Approximate values from a learned model for known or invented materials (not calculations).

Calculations on 1L-SnO supported on MoSi2 (110) with ML-r2SCAN+rVV10 yield a Wad (unrelaxed) of 1.3 J/m². With ML-r2SCAN+rVV10, we obtain for 1L-MoS2 supported on Cd (0001) a Wad (unrelaxed) of 0.5 J/m². With ML-r2SCAN+rVV10, we obtain for 1L-PdS2 supported on Ir (100) a Wad (unrelaxed) of 2.7 J/m². With ML-r2SCAN+rVV10, we obtain for 1L-MoSi2N4 supported on Pb (110) a Wad (unrelaxed) of 0.3 J/m².